* triclinic Ti<sub>2</sub>V<sub>9</sub>Ga<sub>2</sub>O<sub>24</sub> (P-1): ML-r2SCAN+U, with HSE06's ε∞ static ε<sub>r</sub> 29.7
* tetragonal Sc<sub>6</sub>Mn<sub>2</sub>CoSi<sub>6</sub> (211) surface (I4/mcm): ML-DFT (PBEsol) surface energy σ 1.85 J m-2
* BaIn2Se4 (Fddd), Sn on In's site: ML-hybrid DFT (HSE06) (remark: further charges may be stable) trap level E<sub>t</sub> − E<sub>v</sub> (+1/0) 2.02 eV
* amorphous Sb oxynitride with 40% N: an ML model of a learned potential density ρ 5.04 g/cc
* hexagonal IrPt<sub>2</sub>SnSb<sub>2</sub> (10-16) surface (P6<sub>3</sub>/mmc): ML-RPBE DFT (RPBE) adsorption energy for S* -0.40 eV
* orthorhombic FeIr<sub>5</sub> (110) surface (Cmmm): ML-r2SCAN+rVV10 surface energy σ 3.29 J m-2
* tetragonal Y<sub>4</sub>B<sub>2</sub>O (I4/mmm): ML-hybrid DFT (HSE06) predicted band gap 0.00 eV
* Fr2ThF6 (P-62m), F on Th's site: ML-hybrid DFT (HSE06) (remark: further charges may be stable) trap level E<sub>t</sub> − E<sub>v</sub> (0/-1) 2.36 eV